Crystal, Symmetry, Case, Method, Remark, Result
CaTi2SnO6, P21/m, -, ML-DFT (r2SCAN), -, shear modulus 73 GPa
LiCrMo2O8, P-1, -, ML-r2SCANh, -, ε(0) 9.2
La4In3C30(10-11) slab, P63/mmc, -, ML-r2SCAN+rVV10, -, specific surface energy 1.36 J m⁻²
amorphous F57Si19Zn19In5 oxide, -, -, ML-r2SCAN+rVV10, a learned potential made the glass, density (d) 3.82 g cm⁻³
Y3PN5, I4/mcm, -, ML-DFT (r2SCAN), -, B_0 162 GPa
LiAc2CoO6(100) slab, I4/mmm, -, ML-r2SCAN+rVV10, -, IP 5.62 eV
Cu2CdSiSe2Te2, C2, "Al atom occupying a Si lattice site, under the most favorable growth conditions for the defect", ML-r2SCAN with HSE06 band edges, further charges may be stable, formation energy with the Fermi level at midgap 0.21 eV
Sb(0001) on WO3(010) (monoclinic tungsten trioxide structure), -, -, ML-r2SCAN+rVV10, this method failed a lab check, ideal work of separation (W_sep) 0.36 J m⁻²
TlSnTeI3(010) slab, Ima2, -, ML-r2SCAN+rVV10, -, IP 5.64 eV
Ag2SnSb, C2/m, -, ML-DFT (r2SCAN), -, plasma frequency ω_p 6.39 eV
LaIr2Sb2(100) slab, P4/nmm, -, ML-DFT (r2SCAN), -, WF 4.03 eV
OsAs4, C2/m, -, ML-DFT (r2SCAN), -, CBM effective mass 0.34 m₀
BaBiTlZrO6, P21/m, -, ML-DFT (LDA), -, ε_∞ 5.66
LuAl3O6, Pca21, -, ML-hybrid DFT (HSE06), -, estimated E_g 6.41 eV
KMgZn2(BO3)2F, P-31c, -, ML-hybrid DFT (HSE06), -, ε_∞ 2.60
leiteite zinc metaarsenite, -, N atom occupying an O lattice site, ML-r2SCAN+rVV10 with HSE06 band edges, further charges may be stable, (+/0) thermodynamic transition level above the valence band edge 0.27 eV
Ca2ZnSb2, Ibam, -, ML-r2SCAN+rVV10, -, plasma frequency ω_p 0.67 eV
NdNiGe2, Cmcm, -, ML-DFT (r2SCAN), -, B_0 107 GPa
MgZr2As3(0001) slab, P-3m1, -, ML-DFT (r2SCAN), -, WF 3.15 eV
"junction between CdS1−xTex (x = 0.1875) and ZnxMg1−xTe (x = 0.6875), (001) orientation, at the in-plane lattice constant of InP", -, -, ML-HSE06 + spin-orbit coupling, this method failed a lab check, band offset CBM(Zn0.6875Mg0.3125Te) − CBM(CdS0.8125Te0.1875) 1.38 eV
K2Ba3GaTa3O13(130) slab, Cmcm, -, ML-r2SCAN+rVV10, -, IP 4.43 eV
ScPd4Sn2(120) slab, Pnma, -, ML-RPBE, -, nitrogen adsorption energy calculated with the RPBE functional 0.22 eV
Sc2Ir2O7, Imma, -, ML-DFT (r2SCAN), -, B_0 222 GPa
Ac3BiO, Pm-3m, -, ML-DFT (PBEsol), -, resistivity ρ at 300 K 35.0 uOhm cm